Sc5LaN6 (space group No. 12), neutral vacant N site (Vac_N), N-rich conditions by ML-r²SCAN -> defect formation energy 2.2 eV
monolayer SnS on Ir(110) by ML-r2SCAN+rVV10 -> unrelaxed W_sep 3.6 J/m2
AlTcZn(021) surface (space group No. 63) by ML-r²SCAN -> E_vac − EF 4.3 eV
β-Ba2TiO4(10-1)/hexagonal MoTe2(0001), fit 2 by ML-r2SCAN+rVV10 (remark: this method failed a lab check) -> interfacial work of separation 0.3 J/m2
ordered Ba0.5Sr0.5CuGeAu (space group No. 8) by ML-r²SCAN -> bulk elastic modulus 61 GPa
amorphous Zr0.7Y0.23Nb0.07Ox by ML-r2SCAN+rVV10 (remark: a learned potential made the glass) -> formation energy relative to the pure elements -3.7 eV/atom
GaP0.375Sb0.625/In0.125Al0.875As on InP(001) by ML-HSE06 + spin-orbit coupling (remark: this method failed a lab check) -> conduction band lineup (second layer measured from the first layer) 0.0 eV
fcc Ag(100) contact on rhombohedral BaGeF6(11-20) by ML-r2SCAN+rVV10 with HSE06 band edges (remark: this method failed a lab check) -> ΦBn 1.9 eV
MgSr8Ba2 (space group No. 123), neutral vacant Mg site (Vac_Mg), Mg-rich conditions by ML-r²SCAN -> defect formation energy 0.6 eV
MgY3 (space group P63/mmc), (10-17) surface by ML-r²SCAN -> E_vac − EF 3.3 eV
CuFeMnGe3 (space group No. 62) by ML-r2SCAN, quasi-harmonic to first order -> average linear CTE at 300 K (r2SCAN) 16 ppm/°C
double-layer Nb2Te3 by ML-r2SCAN+rVV10 (remark: this method failed a lab check) -> work of adhesion 0.37 J/m2
Zn2Mg (space group No. 194), pair of Zn_Mg and Mg_Zn antisite defects, charge: 0 by ML-r²SCAN -> total energy change on exchanging the positions of two nearby atoms 1.0 eV
Ce2InN (space group P4/nmm), (001) surface by ML-r2SCAN+rVV10 -> E_vac − EF 2.9 eV
Cu2PdGe (space group I-4m2), (001) surface by ML-r²SCAN -> E_vac − EF 4.6 eV
amorphous Ti-Si-P-O-N (cation ratio Ti:Si:P = 77:14:9, N/(N+O) = 0.39) by ML-r2SCAN+rVV10 (remark: a learned potential made the glass) -> ρ 3.8 g cm⁻³